ML estimates (not simulated directly).

When the KNbO3/SrHfO3 heterojunction, (001) orientation, at the in-plane lattice constant of LaInO3 is calculated with an ML model of a dielectric-dependent hybrid + spin-orbit coupling (remark: this method failed a lab check), the conduction-band edge of SrHfO3 above that of KNbO3 is 3.07 eV. When CaZnSi4C32 [R3m, #160] is calculated with ML-r2SCAN, quasi-harmonic to first order, the α_V/3 at 300 K (r2SCAN) is 3.3 ×10⁻⁶ K⁻¹. When amorphous P31Ti7W62 is calculated with ML-DFT-r2SCAN (remark: a learned potential made the glass; the modulus is about 15% above a fully relaxed glass's), the Young modulus is 216 GPa. We ran ML-HSE06 + spin-orbit coupling on the AlxGa1−xP (x = 0.6875)/AlxGa1−xAs (x = 0.1875) heterojunction, (001) orientation, at the in-plane lattice constant of GaP (remark: this method failed a lab check) and found that its valence-band edge of Al0.6875Ga0.3125P above that of Al0.1875Ga0.8125As is -1.01 eV. When the (221) surface of AgPt2Ga [P4/mmm] is calculated with ML-DFT-PBEsol, the vacuum work function is 4.87 eV. When PtSn3O5 [Pm, #6] is calculated with ML-DFT-r2SCAN, the shear modulus of elasticity is 47.9 GPa. When Ga-site Cr in Sr2GaSiP [P2_1/m, #11] (at the defect's most favorable μ limit) is calculated with ML-r2SCAN+rVV10 with HSE06 band edges (remark: further charges may be stable), the ΔH_f (E_F = E_VBM + E_g/2) is 1.38 eV. We ran ML-DD-r2SCANH with spin-orbit coupling on BaCr2S4 [Pmmn, #59] and found that its predicted energy gap is 2.69 eV.